Approximate values from a learned model for possibly hypothetical materials.

Q: What does ML-r²SCAN+rVV10 and HSE06 give for K4Re2OBr10 (space group I4/mmm)?
A: The electronic dielectric constant is 3.65.

Task: estimate the ML-HSE06 result for orthorhombic BiAsO3 (space group Pmmn).
Answer: electronic dielectric constant 4.80

Q: What does ML-r²SCANh give for Ba3Ga6Sn2Pb3O20 (space group Pc)?
A: The electronic dielectric constant is 3.67.

Task: estimate the ML-r2SCAN result for BeSiAsP (space group Pmm2).
Answer: electronic dielectric constant 9.2

Task: estimate the ML-r2SCAN result for RbAu(TeO4)2 (space group P-1).
Answer: electronic dielectric constant 3.79

Task: estimate the ML-HSE06 result for CsRbS2 (space group Pnma).
Answer: electronic dielectric constant 3.16

Task: estimate the ML-HSE06 result for AuVO4 (space group C2/c).
Answer: electronic dielectric constant 4.16

Task: estimate the ML-r2SCAN result for orthorhombic BaAl2S4 (space group Cccm).
Answer: electronic dielectric constant 4.06

Task: estimate the ML-r2SCAN result for orthorhombic Ag2MgSiSe4 (space group Pmn2_1).
Answer: clamped-ion permittivity ε∞ computed with the r2SCAN functional 6.09

Task: estimate the ML-r²SCANh result for monoclinic K10As2C3O14 (space group C2/c).
Answer: electronic dielectric constant 2.34

Task: estimate the ML-HSE06 result for trigonal BaScHO2 (space group P3_221).
Answer: electronic dielectric constant 3.90

Q: What does ML-r2SCAN give for BaMg2V2O8 (space group R-3)?
A: The electronic dielectric constant is 3.55.

Task: estimate the ML-HSE06 result for orthorhombic AlAsTe (space group Pca2_1).
Answer: electronic dielectric constant 11.5

Task: estimate the ML-r²SCAN and r²SCAN+rVV10 result for RbLaS2 (space group R-3m).
Answer: electronic dielectric constant 4.34

Q: What does ML-r²SCAN+U and HSE06 give for CeCoPa2O8 (space group P2/m)?
A: The electronic dielectric constant is 5.31.

Q: What does ML-r2SCAN give for CaZn2F6 (space group C2/m)?
A: The electronic dielectric constant is 2.17.

Task: estimate the ML-r2SCAN result for rhombohedral GaGeS (space group R-3m).
Answer: clamped-ion permittivity ε∞ computed with the r2SCAN functional 8.1

Task: estimate the ML-HSE06 result for monoclinic MgZr2O5 (space group C2/c).
Answer: electronic dielectric constant 3.86

Q: What does ML-HSE06 give for RbCuO (space group I4/mmm)?
A: The electronic dielectric constant is 3.23.

Task: estimate the ML-r²SCAN+U and HSE06 result for trigonal Cu2AlMnO4 (space group P-3m1).
Answer: electronic dielectric constant 5.53

Task: estimate the ML-PBE0 result for orthorhombic RaEr2O4 (space group Pnma).
Answer: electronic dielectric constant 3.83

Task: estimate the ML-r²SCAN and r²SCAN+rVV10 result for orthorhombic ScGaTe3 (space group Ama2).
Answer: electronic dielectric constant 9.1

Task: estimate the ML-HSE06 result for triclinic BaLa7Mg5Nb3O24 (space group P1).
Answer: electronic dielectric constant 4.23

Task: estimate the ML-r²SCAN and HSE06 result for orthorhombic KLiHfO3 (space group Cmcm).
Answer: electronic dielectric constant 3.13